- LiRb2Sb2Ti(010) surface (Ibam, no. 72): ML-r2SCAN H adsorption energy (r2SCAN) 0.32 eV
- Au3Sr4Zn(001) surface (Pmm2, no. 25): ML-BEEF-vdW, on RPBE's structures COOH adsorption energy (BEEF-vdW) -1.51 eV
- BeRh6Sb2(10-10) surface (P-62m, no. 189): ML-RPBE E_ads of OH (RPBE) 0.21 eV
- Ag11Au4Li(001) surface (I4/mmm, no. 139): ML-RPBE RPBE adsorption energy of N 2.34 eV
- Ba6CuPt2(100) surface (C2/m, no. 12): ML-r2SCAN H2O adsorption energy using the regularized-restored SCAN (r²SCAN) functional -0.70 eV
- Ni23Sn8Zn(001) surface (Amm2, no. 38): an ML model of the study of adsorption in HSE06+D4 (starting from r²SCAN's structures) energy of adsorption of HCOO from the D4-corrected HSE06 hybrid functional -1.56 eV
- FeNb2Ni3(0001) surface (P6_3/mmc, no. 194): ML-RPBE E_ads of CO (RPBE) -1.72 eV
- B4Ca2Ir3Ru3(101) surface (P2/m, no. 10): ML-RPBE RPBE adsorption energy of S -2.38 eV
- TaGeRh2 (P4/mmm), (112) surface: ML-r2SCAN H adsorption energy (r2SCAN) -0.77 eV
- BaNb12C8H8(0001) surface (P3m1, no. 156): an ML model of the study of adsorption in HSE06+D4 (starting from r²SCAN's structures) F* adsorption energy ΔE_ads (hybrid DFT, HSE06+D4) -1.81 eV
- IrO4Rh2(11-22) surface (P-3m1, no. 164): ML-RPBE E_ads of CO (RPBE) -2.01 eV
- FeN2Sc(0001) surface (P6_3/mmc, no. 194): ML-r2SCAN O adsorption energy (r2SCAN) 0.10 eV
- O9Pr2W2(20-1) surface (C2/c, no. 15): an ML model of the study of adsorption in HSE06+D4 (starting from r²SCAN's structures) energy of adsorption of OH from the D4-corrected HSE06 hybrid functional 2.12 eV
- Sr5Th(001) surface (P4/mmm, no. 123): ML-RPBE RPBE adsorption energy of O -2.66 eV
- CeGe2Pd2(103) surface (I4/mmm, no. 139): ML-RPBE RPBE adsorption energy of H 0.05 eV
- AlInSc(11-20) surface (P-6m2, no. 187): an ML model of the study of adsorption in HSE06+D4 (starting from r²SCAN's structures) energy of adsorption of OH from the D4-corrected HSE06 hybrid functional -1.89 eV
- Nb2O2Pb(103) surface (I4/mmm, no. 139): ML-RPBE RPBE adsorption energy of N -1.41 eV
- ReRh(101) surface (Pnma, no. 62): ML-RPBE E_ads of OH (RPBE) -0.49 eV
- Ag9Au17Gd(010) surface (Imm2, no. 44): ML-RPBE E_ads of OH (RPBE) 0.17 eV
- HfLi2SiC (Cmcm), (112) surface: ML-RPBE E_ads of CH3 (RPBE) 0.28 eV
- Au14GaMg(101) surface (P4/mmm, no. 123): ML-RPBE RPBE adsorption energy of C 4.13 eV
- Zr3Ni3B5 (P63/mmc), (11-20) surface: ML-r2SCAN OH adsorption energy using the regularized-restored SCAN (r²SCAN) functional -2.22 eV
- Bi3IrSr(110) surface (Cmcm, no. 63): an ML model of the study of adsorption in HSE06+D4 (starting from r²SCAN's structures) S* adsorption energy ΔE_ads (hybrid DFT, HSE06+D4) -1.25 eV
- Pd2Sb(11-22) surface (P6_3/mmc, no. 194): ML-RPBE E_ads of OOH (RPBE) 4.02 eV
- Ir3Pd3S8(0001) surface (R-3m, no. 166): ML-r2SCAN O adsorption energy (r2SCAN) 1.48 eV
- Pd4Pt3Sn (P4/mmm), (110) surface: ML-RPBE RPBE adsorption energy of H -0.46 eV
- C30Li9Th20(010) surface (C2/m, no. 12): ML-r2SCAN H adsorption energy (r2SCAN) -0.94 eV
- Ge4IrNiSc3(110) surface (P4_2/n, no. 86): an ML model of the study of adsorption in HSE06+D4 (starting from r²SCAN's structures) S* adsorption energy ΔE_ads (hybrid DFT, HSE06+D4) -2.40 eV
- BaPt5(10-10) surface (P6/mmm, no. 191): ML-r2SCAN F adsorption energy (r2SCAN) -1.60 eV
- Pd6ZnZr(201) surface (P4/mmm, no. 123): ML-r2SCAN OOH adsorption energy using the regularized-restored SCAN (r²SCAN) functional 2.60 eV
- Zr6O2N (Pnnm), (100) surface: ML-r2SCAN H2O adsorption energy using the regularized-restored SCAN (r²SCAN) functional -1.20 eV
- Al13Rh3 (Amm2), (100) surface: ML-RPBE RPBE adsorption energy of O -1.80 eV